LaSb3 (R-3m), La_Sb + Sb_La antisite pair, charge: 0 / ML-r2SCAN / energy to exchange two nearby atoms 1.66 eV
LaCo2B2C (I4/mmm), B_Co + Co_B antisite pair, charge: 0 / ML-r2SCAN / energy to exchange two nearby atoms 2.81 eV
double perovskite Ba2CaIrO6, Ca_Ba + Ba_Ca antisite pair, charge: 0 / ML-r2SCAN / energy to exchange two nearby atoms 2.45 eV
Ti6GeTe2 (P-62m), Ge_Te + Te_Ge antisite pair, charge: 0 / ML-r2SCAN / energy to exchange two nearby atoms 0.68 eV